Estimated by a model fitted to DFT

theta-Al2O3, B on Al's site next to Sn on Al's site
functional: estimated HSE06
remark: shallow levels aren't counted
transition level above valence band (+2/+1): 0.03 eV

4H-SiC, Cl_C-N_i pair
functional: estimated HSE06
complex binding energy, Cl_C(+2) + N_i(-1) → Cl_C–N_i(+1): 2.05 eV